These calculated values have been blurred a little, so none is exact.

Our approximate r²SCAN+rVV10 with HSE06 band edges estimate of the electron barrier from the lower sheet into the upper for HfSeS on WS2 is -0.6 eV.
The predicted electron barrier from the lower sheet into the upper for a bilayer with antimonene on top of PtTe<sub>2</sub>, using approximate r²SCAN+rVV10 with HSE06 band edges, is about 0.38 eV.
The electron barrier from the lower sheet into the upper for a bilayer with LaOBr on top of LaOI, according to approximate r²SCAN+rVV10 with HSE06 band edges, is 0.36 eV.
Density functional theory with approximate r²SCAN+rVV10 with HSE06 band edges puts the electron barrier from the lower sheet into the upper for a bilayer with W<sub>0.25</sub>Mo<sub>0.75</sub>Te<sub>2</sub> on top of ZrSeS (remark: unreliable, as it has next to no gap) at about 1.13 eV.
Based on approximate r²SCAN+rVV10 with HSE06 band edges, the electron barrier from the lower sheet into the upper for MoTe2 on BiTeI (remark: unreliable, as it has next to no gap) is estimated at 1.32 eV.
If approximate r²SCAN+rVV10 with HSE06 band edges is used for a bilayer with LaOCl on top of WSTe, the resulting electron barrier from the lower sheet into the upper is 0.94 eV.
The approximate r²SCAN+rVV10 with HSE06 band edges data give the electron barrier from the lower sheet into the upper for a bilayer with arsenene on top of PtO<sub>2</sub> as 0.75 eV.
Method: approximate r²SCAN+rVV10 with HSE06 band edges; property: electron barrier from the lower sheet into the upper; structure: a bilayer with In2Se3-oct on top of HfSeS; value: about -0.54 eV.
The entry for a bilayer with In2Se3-oct on top of TiNBr records the approximate r²SCAN+rVV10 with HSE06 band edges electron barrier from the lower sheet into the upper as 0.3 eV.
